Estimates, from a fitted model

# ML-estimated average atomic volume [Å³]; ML-estimated formation enthalpy [eV per atom]
tantalum plutonium silicide (TaPu3Si7), 17.64 -0.59
K2SrTh2W6O24, 13.95 -2.71
Mg6UH2N2O2, 11.73 -1.47
titanium neptunium mercury chloride (TiNp2HgCl12), 27.5 -1.91
UClO, 18.64 -3.01
ThFeAs0.99Sb0.01N, 17.67 -1.20
U2Ni21V6, 12.03 -0.23
gadolinium plutonium germanide (Gd0.05Pu0.95Ge13), 20.2 -0.11
P21/c Th6TeH4Cl2O2, 18.92 -1.78
Cs4Ce3PaTe8, 41.5 -1.57
potassium uranium rhodium oxide (K4U2Rh2O11), 14.31 -2.41